Surrogate-model predictions

- Im-3m Fe(100) on P4/mmm TiAlN2(001) [rock salt (100)]: surrogate r2SCAN+rVV10 work of separation 4.97 J m⁻²
- trigonal PtSe2(0001)/hexagonal LaCu2(0001) interface: surrogate r2SCAN+rVV10 work of separation 1.66 J m⁻²
- cubic K2Pt(111)/rhombohedral Ba3Nb2O8(0001) interface: surrogate r2SCAN+rVV10 work of separation 0.68 J m⁻²
- monoclinic TiS3(001)/aragonite-type LaBO3(101) interface: surrogate r2SCAN+rVV10 work of separation 0.38 J m⁻²
- cubic TmAu(111)/hexagonal MnTe(10-12) interface: surrogate r2SCAN+rVV10 (remark: this method failed a lab check: work of separation) work of separation 1.62 J m⁻²
- tetragonal TiAl(101)/α-AlAsO4(10-12) interface: surrogate r2SCAN+rVV10 (remark: this method failed a lab check: work of separation) work of separation 2.9 J m⁻²
- TiSi2(010) (Fddd)/bcc W(110) interface: surrogate r2SCAN+rVV10 work of separation 4.2 J m⁻²
- hexagonal NbSe2(0001)/cubic CdF2(111) interface: surrogate r2SCAN+rVV10 (remark: this method failed a lab check: work of separation) work of separation 0.28 J m⁻²
- Cmce Ga(111) on Fd-3m MgCu2(111): surrogate r2SCAN+rVV10 work of separation 2.57 J m⁻²
- body-centered tetragonal In(101)/cubic C(111) interface: surrogate r2SCAN+rVV10 (remark: this method failed a lab check: work of separation) work of separation 2.74 J m⁻²
- L12 ScRh3(100)/rutile IrO2(110) interface: surrogate r2SCAN+rVV10 work of separation 3.89 J m⁻²
- P-31m CaSb2O6(10-12) on Pnna GeAsSe(001): surrogate r2SCAN+rVV10 work of separation 0.34 J m⁻²
- γ′-Cu3Al(021)/CrB-type NiB(010) interface: surrogate r2SCAN+rVV10 work of separation 2.82 J m⁻²
- orthorhombic InGaN2(100) [wurtzite (11-20)]/fluorite ThO2(110) interface: surrogate r2SCAN+rVV10 work of separation 1.08 J m⁻²
- fcc Th(100)/tetragonal PaAs2(001) interface: surrogate r2SCAN+rVV10 work of separation 2.05 J m⁻²
- Fm-3m TaC(100) on Pmn21 Cu2ZnSiS4(110): surrogate r2SCAN+rVV10 (remark: this method failed a lab check: work of separation) work of separation 0.76 J m⁻²